Approximate values from a learned model for known or invented materials

Task: estimate the ML-r²SCAN result for K3Na3(BO3)2 (space group R-3c, #167).
Answer: shear modulus 20.0 GPa

Q: What does ML-r²SCAN give for ScPd6SnB (space group F-43m, #216)?
A: The shear modulus is 38.0 GPa.

Task: estimate the ML-r²SCAN result for CuY2S4 (space group Fd-3m, #227).
Answer: shear modulus 23.1 GPa

Q: What does ML-r2SCAN+U give for Mg2FeS3 (space group Cm, #8)?
A: The shear modulus is 23.0 GPa.